ML estimates for materials that may not exist (not simulated directly)

[ML-r²SCAN] Zn in Ta at 450 K: free energy of segregation to grain boundaries = -0.79 eV
[ML-r²SCAN] V solute in hcp Co at 500 K: free energy of segregation to grain boundaries = -0.17 eV
[ML-r²SCAN] Pt in the Ti matrix (T = 700 K): free energy of segregation to grain boundaries = -0.42 eV
[ML-r²SCAN] Mg in the Ti matrix (T = 650 K): free energy of segregation to grain boundaries = -0.17 eV
[ML-r²SCAN] Ru solute in hcp Co at 500 K: free energy of segregation to grain boundaries = -0.20 eV
[ML-r²SCAN] Fe solute in hcp Co at 650 K: free energy of segregation to grain boundaries = -0.13 eV
[ML-r²SCAN] Sn in the W matrix (T = 550 K): free energy of segregation to grain boundaries = -1.55 eV
[ML-r²SCAN] Sb in the Pd matrix (T = 800 K): free energy of segregation to grain boundaries = -0.34 eV
[ML-r²SCAN] Rh in the Ti matrix (T = 550 K): free energy of segregation to grain boundaries = -0.51 eV
[ML-r²SCAN] In in the Ti matrix (T = 700 K): free energy of segregation to grain boundaries = -0.23 eV
[ML-r²SCAN] Ca in the Ti matrix (T = 750 K): free energy of segregation to grain boundaries = -0.31 eV
[ML-r²SCAN] Nb in the Ir matrix (T = 500 K): free energy of segregation to grain boundaries = -0.35 eV
[ML-r²SCAN] P in Cu at 700 K: free energy of segregation to grain boundaries = -0.85 eV
[ML-r²SCAN] Cd in the Ni matrix (T = 700 K): free energy of segregation to grain boundaries = -0.72 eV
[ML-r²SCAN] Cd in the Ti matrix (T = 600 K): free energy of segregation to grain boundaries = -0.26 eV
[ML-r²SCAN] Sc in the Mo matrix (T = 450 K): free energy of segregation to grain boundaries = -0.58 eV